amorphous Zn0.9Mg0.1O1 on 4H-SiC by ML-r2SCAN with hybrid band edges (remark: a learned potential made the glass; this method failed a lab check) → ΔE$_c$ (insulator relative to the semiconductor) -1.78 eV